Crystal	Space group	System	Method	Remark	Result
Mg on GaN(0001)	-	-	ML-r2SCAN with HSE06 band edges	this method failed a lab check	E_c − E_F at the interface 0.75 eV
Sn4Pb4Ba3B4O21	P21	-	ML-r²SCAN	-	static ε_r 17.3
NbCdO3Cl (100)	Pnma	-	ML-r²SCAN	-	IP 8.09 eV
amorphous Si52Sc30Mg18 oxide	-	-	ML-r²SCAN	a learned potential made the glass	predicted bandgap with tail states 4.30 eV
RuOsSc2 (211)	Fm-3m	-	ML-r2SCAN+rVV10	-	WF 3.69 eV
glassy La2O3-doped ZrO2 (16.3 mol% La2O3)	-	-	ML-r2SCAN+rVV10	a learned potential made the glass	energy of formation -3.71 eV per atom
amorphous P67Hf33 oxide	-	-	ML-r²SCAN	a learned potential made the glass	static relative permittivity 6.92
amorphous HfO2/crystalline Cr3Hf interface, with 4.5 O/nm² at the interface	-	-	ML-r²SCAN	a learned potential made the glass; this method failed a lab check	Φ_m,eff 3.78 eV
glassy Al0.56Si0.44O1.09N0.42	-	-	an ML model of a learned potential	-	mass density 2.79 g/cc
film of monoclinic Ga2O3 (100) on La2TiO5 (100), fit 3	-	-	ML-r2SCAN+rVV10 with HSE06 band edges	-	E_v(Ga2O3) - E_v(La2TiO5) -0.67 eV
CaCuB	Pmm2	-	ML-r²SCAN	-	heat of formation -0.11 eV per atom
LiNaTe	P-62m	-	ML-r²SCAN	-	bulk modulus K 25.7 GPa
ZrCs2O3	Cmcm	-	ML-PBE0	without LO-TO splitting	ω_max(Γ) 724 cm⁻¹
ScIr/AlGaN2 (000-1) metal-semiconductor junction	-	-	ML-r2SCAN with HSE06 band edges	this method failed a lab check	E_c − E_F at the interface 1.82 eV
IrCa2Ge2	C2/m	-	ML-r²SCAN	-	shear modulus μ 43.0 GPa
CaSr4Au2O8	I4/mmm	Au vacancy, in the growth that favours it most	ML-r2SCAN with HSE06 band edges	further charges may be stable	formation energy for E_F in the middle of the band gap 4.01 eV
amorphous ZrO2/crystalline TaAlN2 interface, with 7 O/nm² at the interface	-	-	ML-r²SCAN	a learned potential made the glass	work per unit area to separate the interface without relaxation 4.97 J m⁻²
Ag3BO3	P21/c	B vacancy	ML-HSE06	further charges may be stable	acceptor ionization energy (0/-) 1.16 eV
RhCuY6La7Br22	P-1	-	ML-r2SCAN+rVV10	-	predicted band gap 0.21 eV
SnScYC	P4mm	interstitial Sn diffusion, path: the easiest	ML-r2SCAN on a learned potential's paths	-	migration energy barrier 0.34 eV
SbPO4 (2L)	-	-	ML-r2SCAN+rVV10	this method failed a lab check	ideal work of separation 0.381 J m⁻²
MgBa4Si2N6	Fddd	Al(Si)	ML-HSE06	further charges may be stable	acceptor ionization energy (0/-) 0.51 eV
Mn13Cs12Te22	Cccm	-	ML-r2SCAN+rVV10	-	predicted band gap 0.00 eV
LaNbO4	I41/a	-	ML-r2SCAN and HSE06	-	high-frequency dielectric constant 4.03